Surrogate-model predictions

MoB2 (10-14) (R-3m) covered by LaMg (100) (Pm-3m) / surrogate r2SCAN+rVV10 / ideal work of separation (W_sep): 2.74 J/m^2